bilayer HfTeS was studied in ML-r2SCAN+rVV10 (remark: this method failed a lab check), where its separation work equals 0.28 J m⁻².

Within ML-r2SCAN+rVV10, bilayer CuI2 (remark: this method failed a lab check) is found to have a separation work of 0.24 J m⁻².